Compound	Symmetry	Case	Theory	Formation enthalpy [eV]
Tl₄Te₆Mo₃W₃Se₁₂	Cmcm	neutral selenium vacancy (V_{Se}), Se-rich	ML-r2SCAN	2.53
RbCa₃OsH₆	R3̄c	neutral calcium vacancy (V_{Ca}), Ca-rich	ML-r2SCAN	2.49
palladium ditelluride	Pa3̄	neutral palladium vacancy (V_{Pd}), Pd-rich	ML-r2SCAN	0.97
MgCu₄Al₈	I4/mmm	neutral copper vacancy (V_{Cu}), Cu-rich	ML-r2SCAN	0.76